ML estimates for materials that may not exist:

K6BaSr2Os3O12(100) (I-4m2, No. 119) by ML-r²SCAN => ionisation energy 1.9 eV
Y2Si2O7 (P43212), (101) surface by ML-r²SCAN => ionisation energy 6.6 eV
Zn2Sc2O5(110) (Cc, No. 9) by ML-r²SCAN => ionisation energy 5.8 eV
CuBi2O4(001) (C2/m, No. 12) by ML-r2SCAN+rVV10 => ionisation energy 5.1 eV
LaAgO2(01-12) (R-3m, No. 166) by ML-r²SCAN => ionisation energy 4.8 eV
Rb5Ga5Se4S6 (P-1), (111) surface by ML-r²SCAN => ionisation energy 4.6 eV
Rb2MgH4(001) (I4/mmm, No. 139) by ML-r²SCAN => ionisation energy 3.5 eV
Mg2HfO4(110) (P4122, No. 91) by ML-r2SCAN+rVV10 => ionisation energy 6.0 eV
LiBaVO4(110) (P4122, No. 91) by ML-r2SCAN+U => ionisation energy 5.8 eV
RbInTe2(110) (I4/mcm, No. 140) by ML-r²SCAN => ionisation energy 3.4 eV
Sb2O3 (Pnma), (010) surface by ML-r²SCAN => ionisation energy 5.6 eV
B3Si2C2N3 (R3m), (11-20) surface by ML-r²SCAN => ionisation energy 5.4 eV
Sr2ZnTi2O7(102) (P-421m, No. 113) by ML-r²SCAN => ionisation energy 5.8 eV
Be3HRh2Cl13 (P31c), (0001) surface by ML-r²SCAN => ionisation energy 7.5 eV
Mg3SbP(100) (Pba2, No. 32) by ML-r2SCAN+rVV10 => ionisation energy 4.5 eV
Cs2SnSeS2(131) (C2/m, No. 12) by ML-r2SCAN+rVV10 => ionisation energy 4.8 eV
Li2HfN2(10-12) (P-3m1, No. 164) by ML-r2SCAN+rVV10 => ionisation energy 3.5 eV
TiBrCl(02-21) (R3m, No. 160) by ML-r2SCAN+rVV10 => ionisation energy 4.3 eV
CsKTiSeS2 (C2/m), (001) surface by ML-r2SCAN+rVV10 => ionisation energy 4.6 eV
SnGeC4N4(211) (I41/a, No. 88) by ML-r²SCAN => ionisation energy 6.6 eV
YBi3S6(001) (P21/m, No. 11) by ML-r2SCAN+rVV10 => ionisation energy 5.9 eV
SiTeS(100) (P21/c, No. 14) by ML-r2SCAN+rVV10 => ionisation energy 5.8 eV
BaCaZn2As2F2 (P4/nmm), (104) surface by ML-r²SCAN => ionisation energy 3.5 eV
Sr2CdO4(001) (I41/amd, No. 141) by ML-r²SCAN => ionisation energy 3.8 eV
Li2AgNbSe4(001) (Fddd, No. 70) by ML-r2SCAN+rVV10 => ionisation energy 5.7 eV
Li2W2O7(100) (C2, No. 5) by ML-r²SCAN => ionisation energy 7.5 eV
Gd2HfO5(311) (C2/c, No. 15) by ML-r²SCAN => ionisation energy 6.0 eV
Mg2GeSn2O8 (C2/m), (20-1) surface by ML-r²SCAN => ionisation energy 7.4 eV
KInTe3(110) (P21/c, No. 14) by ML-r2SCAN+rVV10 => ionisation energy 4.6 eV
ordered Hf0.5Ti0.5O2(131) (Cmmm, No. 65) by ML-r²SCAN => ionisation energy 7.4 eV
SrNbF7 (Pa-3), (110) surface by ML-r²SCAN => ionisation energy 9.6 eV
Sc2Ga4O9 (P-3c1), (11-20) surface by ML-r²SCAN => ionisation energy 6.7 eV